Neural-network predictions

At the ML-r²SCAN+rVV10 shifted to the HSE06 gap level, monoclinic germanium monotelluride (space group C2) shows a 589 nm refractive index of 4.82.